Machine-learning estimates, not calculations

## Fd-3m Ti2C(100) on Pm-3m VTc(110)
estimated r2SCAN+rVV10 results
work per unit area to separate the interface into two free surfaces: 4.19 J/m²

## Pnma Ni2Ge(101) on P63/mmc Tl(10-10)
estimated r2SCAN+rVV10 results
work per unit area to separate the interface into two free surfaces: 1.52 J/m²